Machine-learning estimates (not first-principles results)

Ca3Hf3Cu4AgAu (P-6)
functional: ML-r²SCAN
B/G: 2.4

magnesium germanide (Mg2Ge) (Fm-3m)
functional: ML-r²SCAN
B/G: 1.14

Cr2NiRhAl4 (Amm2)
functional: ML-r²SCAN
B/G: 1.8

MnVIn6Bi6Se24 (C2/c)
functional: ML-r²SCAN+U
B/G: 2.7

Ba8MoSO12 (P63)
functional: ML-r²SCAN+U
B/G: 2.3

Sr2RuOF6 (Cc)
functional: ML-r²SCAN
B/G: 2.1

CaMn5 (P6/mmm)
functional: ML-r²SCAN
B/G: 1.3

Ba2LuScTe5 (Cmc21)
functional: ML-r²SCAN+rVV10
B/G: 1.7

HfAuIn (F-43m)
functional: ML-r²SCAN
B/G: 2.1

Ba6Sr2Sc3Ni13 (Cmce)
functional: ML-r²SCAN
B/G: 2.3

Ca3ZnNiO6 (C2/c)
functional: ML-r²SCAN+U
B/G: 1.9

Zr3OAu2Al3 (P-62m)
functional: ML-r²SCAN
B/G: 2.2

Sc3PS2 (Immm)
functional: ML-r²SCAN+rVV10
B/G: 1.5

potassium tetrahydridozincate (K2ZnH4) (P21/m)
functional: ML-r²SCAN+rVV10
B/G: 1.7

La3Ca2Pd2Hf4 (Immm)
functional: ML-r²SCAN
B/G: 2.1

Ni5Ge3 (P-3m1)
functional: ML-r²SCAN
B/G: 3.3

C12H8CuBr2O4 (P-1)
functional: ML-r²SCAN+rVV10
B/G: 2.2

Sr3VN3 (Cmcm)
functional: ML-r²SCAN
B/G: 1.9

LaY3In3FeO12 (P-1)
functional: ML-r²SCAN+U
B/G: 2.3

SrCaTi2Al3Ni (Pmma)
functional: ML-r²SCAN
B/G: 1.5

Mn3Ag14Hg7Sb8Te30 (P1)
functional: ML-r²SCAN+rVV10
B/G: 3.2

C8H13YCl2N5O4 (P-1)
functional: ML-r²SCAN+rVV10
B/G: 2.5

La3Au3Sb4 (I-43d)
functional: ML-r²SCAN+rVV10
B/G: 1.9

VMn2Rh3 (P-3c1)
functional: ML-r²SCAN
B/G: 2.3

CsSr3GaFeCoO10 (C2)
functional: ML-r²SCAN+U
B/G: 2.1

Ni2Bi2O5 (P21/c)
functional: ML-r²SCAN
B/G: 2.0

NpMnGe (P4/nmm)
functional: ML-r²SCAN
B/G: 1.4

ScFeGa3 (Pm-3m)
functional: ML-r²SCAN
B/G: 1.7

YNiSn (Pnma)
functional: ML-r²SCAN
B/G: 2.0

LiTi3Te6 (P3m1)
functional: ML-r²SCAN+rVV10
B/G: 1.5

LiLaSe2 (R-3m)
functional: ML-r²SCAN
B/G: 2.0

SrCa5Ga6 (Cmmm)
functional: ML-r²SCAN
B/G: 1.5